Estimates, from a fitted model

# ML-estimated shear sound velocity [km/s]; ML-estimated bulk modulus [GPa]; ML-estimated thermal conductivity [W/(m K)]; ML-estimated Debye characteristic temperature [kelvin]
CeCrSiTe4 is 1.84 36.4 0.9 183
CaH4CrO6 [C2/c, #15] is 2.58 40.7 2.2 376
NaZn2SnH5O7 is 2.60 55 1.7 384
Ce2CuPb is 1.56 48.5 1.3 164
Y2Pd is 1.70 67 3.7 206
SrNa2CdSb2 is 2.05 31.5 0.9 219
CaSr5S6 is 3.17 57 5.1 332
Zn1.91Cd1.09P2 is 2.38 69 2.1 282